Surrogate-model predictions

We ran estimated r2SCAN+rVV10 on a LiZn(111)/tetragonal GeO2(100) junction (remark: this method failed a lab check: work of separation) and found that its work of separation is 1.17 J/m².
We ran estimated r2SCAN+rVV10 on a NbPd3(101)/Zr(0001) junction and found that its work of separation is 4.2 J/m².
We ran estimated r2SCAN+rVV10 on a Ba3As2O8(0001)/Na3P(10-10) junction and found that its work of separation is 0.63 J/m².
We ran estimated r2SCAN+rVV10 on a Ru5Si3(010)/Na(100) junction and found that its work of separation is 1.64 J/m².
When P213 PdGa(100) on Pnma Co2Si(001) is calculated with estimated r2SCAN+rVV10, the work of separation is 3.11 J/m².
When a NbGa3(001)/Th(100) junction is calculated with estimated r2SCAN+rVV10, the work of separation is 2.66 J/m².
When a SrPd2(111)/Sc3InN(111) junction is calculated with estimated r2SCAN+rVV10, the work of separation is 2.27 J/m².
When a VNi3(101)/V5Si3(110) junction is calculated with estimated r2SCAN+rVV10, the work of separation is 5.05 J/m².
When an Y5Ge3(10-10)/Sn(110) junction is calculated with estimated r2SCAN+rVV10, the work of separation is 2.16 J/m².
When P-3m1 Sc2C(01-11) on F-43m ScPtSb(100) is calculated with estimated r2SCAN+rVV10 (remark: this method failed a lab check: work of separation), the work of separation is 2.02 J/m².
When P-6m2 MoC(11-20) on Pm-3m YMg(100) is calculated with estimated r2SCAN+rVV10, the work of separation is 3.25 J/m².
We ran estimated r2SCAN+rVV10 on P6/mmm YSi2(10-11) on I-42d AgAlTe2(101) (remark: this method failed a lab check: work of separation) and found that its work of separation is 0.7 J/m².
When a CuS(0001)/HfTe2(0001) junction is calculated with estimated r2SCAN+rVV10, the work of separation is 0.59 J/m².
When a V3Si(110)/NdScO3(100) junction is calculated with estimated r2SCAN+rVV10 (remark: this method failed a lab check: work of separation), the work of separation is 2.56 J/m².
When Pm-3n Nb3Sn(110) on Pm-3m SrTiO3(110) is calculated with estimated r2SCAN+rVV10 (remark: this method failed a lab check: work of separation), the work of separation is 2.35 J/m².
When an AuSn(0001)/hexagonal CdSe(0001)A junction is calculated with estimated r2SCAN+rVV10 (remark: this method failed a lab check: work of separation), the work of separation is 1.1 J/m².
We ran estimated r2SCAN+rVV10 on Pnma Ru2Si(010) on Fm-3m Au(110) and found that its work of separation is 2.86 J/m².
We ran estimated r2SCAN+rVV10 on I4/mmm BaO2(001) on P-4m2 Si3Ge(110) [diamond structure (100)] and found that its work of separation is 2.28 J/m².
When a TiSi(110)/NaBr(110) junction is calculated with estimated r2SCAN+rVV10 (remark: this method failed a lab check: work of separation), the work of separation is 0.53 J/m².
When a ZrNi3(0001)/WSi2(110) junction is calculated with estimated r2SCAN+rVV10, the work of separation is 4.4 J/m².
When a CaZnF4(112)/RbLaS2(0001) junction is calculated with estimated r2SCAN+rVV10, the work of separation is 0.3 J/m².
When a Ti5Se4(100)/Rh(111) junction is calculated with estimated r2SCAN+rVV10, the work of separation is 2.38 J/m².
We ran estimated r2SCAN+rVV10 on an YH2(111)/CoSn2(101) junction and found that its work of separation is 1.42 J/m².
When a TiC(100)/SbI3(0001) junction is calculated with estimated r2SCAN+rVV10 (remark: this method failed a lab check: work of separation), the work of separation is 0.4 J/m².
We ran estimated r2SCAN+rVV10 on a Ca(110)/RbLuSe2(0001) junction (remark: this method failed a lab check: work of separation) and found that its work of separation is 0.32 J/m².
We ran estimated r2SCAN+rVV10 on a NiSb2(010)/LuS(100) junction and found that its work of separation is 1.36 J/m².
When a Li3Sb(110)/Ca3AsN(100) junction is calculated with estimated r2SCAN+rVV10, the work of separation is 1 J/m².
When I4/mmm MoSi2(001) on P4/mbm Hf3Si2(100) is calculated with estimated r2SCAN+rVV10, the work of separation is 3.55 J/m².
When a Rh(100)/SrSe(100) junction is calculated with estimated r2SCAN+rVV10 (remark: this method failed a lab check: work of separation), the work of separation is 1.65 J/m².
When a CaPtF6(01-12)/MgNb2O6(100) junction is calculated with estimated r2SCAN+rVV10, the work of separation is 0.77 J/m².
We ran estimated r2SCAN+rVV10 on a TbMg(100)/NbIr3(110) junction and found that its work of separation is 4.62 J/m².
When a TaO2(110)/NbTe4(100) junction is calculated with estimated r2SCAN+rVV10, the work of separation is 0.65 J/m².